These calculated values have been blurred a little, so none is exact.

Note that the approximate r2SCAN meta-GGA E_bind of the vacancy-impurity complex (attractive if > 0) for Pd migration by the vacancy mechanism in Pt (Fm-3m, fcc, on Pt's site, paired with a vacancy of Pt) is about 0.01 eV.
Entry for Al(100)/SnSe monolayer (remark: this method failed a lab check: a barrier's change between two contacts, against spectra): approximate r²SCAN+rVV10 with HSE06 band edges electron Schottky barrier = 1.34 eV.
For the impurity energy in bulk Si0.5Ge0.5 relative to bulk silicon for Mg in place of Ge or Si at the interface of Si0.5Ge0.5 on Si(111) (1.95×10¹⁴ per cm²) (remark: the alloy is an ordered stand-in), the approximate HSE06 hybrid DFT value is -0.57 eV.
The short answer is that the approximate r2SCAN meta-GGA (-2/-4) charge transition level above the VBM for the point defect C_Si in beta-Si3N4 (P63/m, hexagonal) (remark: C_Si(-4) can rearrange into a lower defect; some electrons of C_Si(-4) may be the host's own; C_Si(-4) may not be converged) is about 4.43 eV.
The value we adopt for the approximate HSE06 hybrid DFT interstitial energy in the silicon interior with respect to the main interface site of interstitial Cu at the GaP/Si(001) interface (1.69×10¹⁴ per cm²) is 0.01 eV.
The approximate HSE06+SOC prediction for the conduction band lineup (In0.5Al0.5As measured from In0.625Ga0.375As0.25P0.75) of an In0.625Ga0.375As0.25P0.75/In0.5Al0.5As heterostructure on In0.5Al0.5As(110) is 0.16 eV.
Within approximate HSE06 hybrid DFT, the (+3/+2) charge transition level below the CBM for Mg_Hf-W_Hf in HfZrO4 (Pc, monoclinic, an ordered alloy) (remark: the host may rearrange around Mg_Hf–W_Hf(+3); the host may rearrange around Mg_Hf–W_Hf(+2)) comes to about 5.44 eV.
At the approximate HSE06 hybrid DFT level, the complex binding energy (positive means attraction) for neutral defects for Li on Zn's site next to a vacancy of O in wurtzite ZnO (P63mc) (remark: a level of Li_Zn(0) may be missing; Li_Zn probably holds its hole too weakly here) is 1.95 eV.
